Predictions of a model fitted to DFT for known or invented materials:

compound, symmetry, method, result
Sr2YN2, Pma2, ML-r²SCAN+rVV10, intraband plasma frequency 1.6 eV
Ag1 Ca2 Ir2 Pd3 Si1, "R3̄m, No. 166", ML-r2SCAN, intraband plasma frequency 3.3 eV
Ca4Mg2Zr3Pd6, P-6m2, ML-r2SCAN, intraband plasma frequency 2.6 eV
Ag1 Ca1 Si1, "Pnma, No. 62", ML-r2SCAN, plasma energy ħω_p (r2SCAN) 3.6 eV
ScMgSn3, Pbcm, ML-r2SCAN, intraband plasma frequency 4.3 eV
La3Mg4Zn8Mo6, Cmmm, ML-r2SCAN, intraband plasma frequency 2.6 eV
Y3MgZn2, P4/mmm, ML-r2SCAN, intraband plasma frequency 3.3 eV
Ag2Pt5Zn2, C2/m, ML-r2SCAN, intraband plasma frequency 4.5 eV
Hg3 S1 Se2 Tl6, "C2/m, No. 12", ML-r²SCAN+rVV10, intraband plasma frequency 1.8 eV
As1 C1 Zr2, "P6₃/mmc, No. 194", "ML-r²SCAN+rVV10, from the Fermi surface", mean plasma energy ħω_p 4.4 eV
Al1 Ca2 Pt2, "Immm, No. 71", ML-r2SCAN, intraband plasma frequency 4.8 eV
As4 Co1 Mn4, "I4/m, No. 87", ML-r2SCAN, intraband plasma frequency 2.7 eV